Throughout this document, values are a machine-learned model's estimates of what the named functional would produce, not calculations or measurements. Some random noise has been added.

In ML-predicted HSE06, the pairwise binding energy associated with the nearest-neighbour configuration of an interstitial Pd atom and one Al atom in place of a host Ge atom in SiGe (F-43m) (remark: all defects neutral) is about 1.2 eV.
We consider the dopant-decorated vacancy PTeV in germanium (remark: all defects neutral), for which the ML-predicted HSE06 total binding energy is 3.8 eV.
Applied to the Cl_i defect and a single Al interstitial on neighbouring sites in Si, ML-predicted HSE06 gives the defect binding energy (pair and separate parts all uncharged, positive means bound) as 0.67 eV.
The table lists the ML-predicted HSE06 trapping energy (energy released when the neutral cluster binds one more neutral interstitial) for a single Mn interstitial bound to a vacancy decorated with four Se on adjacent substitutional sites in silicon as 0.6 eV.
The ML-predicted HSE06 pair binding energy (neutral charge states, negative if unbound) for the first-neighbour pair formed by Al substituting for Si and the Hf_Si substitutional defect in silicon is 0.1 eV.
In the case of a complex of an extra Sc atom between lattice sites and an interstitial Ag atom at nearest-neighbour separation in SiGe, ordered as zinc blende (the real alloy is random), the binding energy (drop in energy from two distant neutral defects to one neutral pair) from ML-predicted HSE06 is 0.8 eV.
Our ML-predicted HSE06 estimate of the capture energy (drop in energy on adding one neutral interstitial to the neutral cluster) for a cluster of one Ga substituted next to a vacancy in Si (Fd-3m) with a single B interstitial attached is about 6.9 eV.
For the nearest-neighbour configuration of an interstitial Mo atom and Sr on the Ge sublattice in Ge, ML-predicted HSE06 gives the binding energy (cost of moving the two defects far apart, all species neutral) as 2.2 eV.
The interstitial detachment energy (cost of moving the added interstitial far from the cluster, all species neutral) obtained with ML-predicted HSE06 for a vacancy with three Ga on neighbouring lattice sites in silicon after capturing the Na interstitial is 2.2 eV.
Q: What is the ML-predicted HSE06 binding energy (energy released when two neutral defects form a neutral pair) for the Ru interstitial adjacent to interstitial B in silicon? A: about 2.2 eV.
Estimated pair stabilization energy (energy saved by combining two neutral defects into a neutral complex) for the Hf interstitial paired with vanadium at an interstitial site at nearest-neighbour distance in SiGe, ordered as zinc blende (the real alloy is random) (ML-predicted HSE06): about 1.2 eV.
When Cr substituting for Si as a nearest neighbour of a single vanadium interstitial in Si is treated with ML-predicted HSE06, the complex binding energy (sum of the two neutral formation energies minus that of the neutral pair) is 2.52 eV.
The entry for a single Fe atom replacing Ge and Fe on the Si sublattice side by side in SiGe (remark: all defects neutral) records the ML-predicted HSE06 defect-defect binding energy as 1.2 eV.
